| compound | method | remark | conduction-band offset (insulator minus the semiconductor) [eV] |
|---|---|---|---|
| amorphous AlN on InAs | ML-r²SCAN with hybrid band edges | a learned potential made the glass; this method failed a lab check | 2.38 |
| amorphous ZrO₂ on GaP | ML-r²SCAN with hybrid band edges | a learned potential made the glass; this method failed a lab check | 0.91 |
| amorphous Hf0.5Y0.5O1.27N0.32 on 4H-SiC | ML-r²SCAN with hybrid band edges | a learned potential made the glass; this method failed a lab check | 0.19 |
| amorphous Pr₀.₈Al₀.₂O₁.₅ on 4H-SiC | ML-r²SCAN with hybrid band edges | a learned potential made the glass; this method failed a lab check; 4f levels left out | 0.31 |
| amorphous Tm₀.₉Mg₀.₁O₁.₄₅ on InAlAs₂ | ML-r²SCAN with hybrid band edges | a learned potential made the glass; this method failed a lab check; 4f levels left out | 1.66 |
| amorphous Zr₀.₈Y₀.₂O₁.₉ on Ge | ML-r²SCAN with hybrid band edges | a learned potential made the glass; this method failed a lab check | 2.25 |
| amorphous Hf0.8Y0.2O1.9 on InSb | ML-r²SCAN with hybrid band edges | a learned potential made the glass; this method failed a lab check | 3.26 |
| amorphous Ga₀.₈Hf₀.₂O₁.₆ on single-layer MoTe₂ | ML-r²SCAN with hybrid band edges | a learned potential made the glass; this method failed a lab check | 0.13 |
| amorphous ZnO on 4H-SiC | ML-r²SCAN with hybrid band edges | a learned potential made the glass; this method failed a lab check | -1.85 |
| amorphous Mg₀.₈Hf₀.₂O₁.₂ on 4H-SiC | ML-r²SCAN with hybrid band edges | a learned potential made the glass; this method failed a lab check | 0.18 |
| amorphous Al₀.₅Ga₀.₅O₀.₉₁N₀.₃₉ on 4H-SiC | ML-r²SCAN with hybrid band edges | a learned potential made the glass; this method failed a lab check | -0.44 |
| amorphous Zr₀.₉Si₀.₁O₁.₆ on InAs | ML-r²SCAN with hybrid band edges | a learned potential made the glass; this method failed a lab check | 2.97 |